Estimates, from a fitted model

For each compound: ML-estimated energy gap [eV]; ML-estimated Debye temperature [K]; ML-estimated highest optical phonon frequency [cm⁻¹]
AgKSO4 (#156) = 4.64 265 1125
TbSr2InSe5 = 2.30 218 243
KGeSbSe4 = 1.73 161 293
Fe2SeI2 = 2.76 152 284
Ge0.3Co0.7O2 = 1.53 448 821
Ag2In2Al2S3Cl8 = 3.08 172 530
Ta22S54 = 0.79 234 470
ZnMnNa2SiS5 = 3.25 290 526
Zn10Y3Ce3Te15Se4 = 1.14 198 233
La1.44Rh0.56S3 = 1.42 317 354
SrCo2S3 = 0.77 302 374
Rb6LiNbSb4 = 1.06 134 370
ZnCaSeO = 3.46 315 579
MoNbCsO6 = 3.27 297 1026
Mn3Li2P4O14 (#14) = 5.69 517 1218
In0.92Ga0.08N = 1.08 397 622
RuCu6S5Cl = 1.06 269 401
N0.25O0.75 = 3.48 216 1908
K0.9Cs0.1MgCl3 = 7.90 270 351
LiSrN = 1.41 372 611
La2CaO4 = 5.19 393 574
Ce0.75Li3La0.25Sb2 = 0.64 289 350
Te0.4Li0.6 = 1.46 221 328
Cd0.92Hg0.08La2S4 = 2.48 244 331
GdKO2 = 5.28 375 449
Sm6Cu3S10I = 2.12 269 322
Eu0.5Tm0.5ScO3 = 3.48 484 690
CaZn0.7Fe0.3N = 1.34 420 640
CaMg1.5Fe0.5P2 = 1.15 418 374
Al4Sr3S5I2Cl14 = 3.76 182 571
GaN0.88As0.12 = 2.34 571 671
CuBaSe2 = 1.07 214 212